# Output of a DFT surrogate for possibly hypothetical materials (not first-principles results)

Within ML-r²SCAN with HSE06's shift, amorphous Si0.95P0.05O0.228N1.198 (remark: a learned potential made the glass; this method failed a lab check) is found to have an index of refraction at 633 nm of 1.97.